Predictions of a model fitted to DFT for possibly hypothetical materials (not simulated directly).

Rb$_2$ZnF$_2$Cl$_2$ (Ama2) | ML-r²SCAN+rVV10 | hole mass 4.5 m_e
Lu3Sc13O24 (P4122) | ML-DFT (r2SCAN) | hole mass 6.7 m_e
AgHgAsS4 (I-42m) | ML-DFT (r2SCAN) | hole mass 1.15 m_e
PuNiMo$_3$S$_2$F$_{28}$ (C2/m) | ML-r²SCAN+U | hole mass 24.4 m_e
Bi2Al8GaInSb8 (P3m1) | ML-r²SCAN+rVV10 | hole mass 0.37 m_e
Rb$_3$CuAgHg$_2$PdBr$_{14}$ (P$\bar{1}$) | ML-r²SCAN+rVV10 | hole mass 2.88 m_e
Zn$_3$WO$_6$ (R3) | ML-r²SCAN+U | hole mass 2.09 m_e
Zn$_2$Sn$_3$O$_8$ (C2/m) | ML-DFT (r2SCAN) | hole mass 2.78 m_e